The following values are all machine-learning estimates of the named functional's results, rather than calculations or measurements. Some random noise has been added.

[ML-estimated r2SCAN] The segregation energy (minimum dopant energy over interface sites minus its energy within the semiconductor) for Mn at an interstitial site in the interfacial region of amorphous Al0.6Hf0.4O1.7/SiGe(001) (remark: an idealized interface; a learned potential made the glass) is -0.3 eV.
Result for H at an interstitial site at the interface that Si(110) forms with ScSn2 (remark: an idealized interface), ML-estimated r2SCAN level, dopant segregation energy (best interface site relative to the semiconductor interior, negative if the interface is preferred): about -1.6 eV.
The ML-estimated r2SCAN number for the interface segregation energy (referenced to the dopant inside the semiconductor, negative if the best interface site attracts it) of S at a site normally held by Si at the Si(001) face beneath a layer of NbRh3 (remark: an idealized interface) is -2.1 eV.
For reference, the ML-estimated r2SCAN dopant segregation energy (positive if the dopant prefers the semiconductor interior to every interface site) for a single C atom replacing Ge at the interface between TiNiGa and Ge(110) (remark: an idealized interface) is about -2.7 eV.
